{"compound": "amorphous SiHfZrAlOx (Si:Hf:Zr:Al = 40:32:16:12)", "method": "ML-r2SCAN", "remark": "a learned potential made the glass", "static relative permittivity": 10.3}
{"compound": "amorphous Ge–As–Se (18 at.% Ge, 24 at.% As and 58 at.% Se)", "method": "ML-r2SCAN", "remark": "a learned potential made the glass", "static relative permittivity": 9.7}
{"compound": "amorphous Hf80N12Al8 oxynitride with 31% N", "method": "ML-r2SCAN", "remark": "a learned potential made the glass", "static relative permittivity": 21.8}
{"compound": "amorphous Si10Se83Te7", "method": "ML-r2SCAN", "remark": "a learned potential made the glass", "static relative permittivity": 8.8}